Calculated results with some random noise added

1. baddeleyite-type hafnia, fluorine-for-oxygen substitution complexed with an yttrium-for-hafnium substitution: approximate DFT-HSE06 binding energy (positive if they attract) (F_O(+1) + Y_Hf(-1) → F_O–Y_Hf(0)) 0.84 eV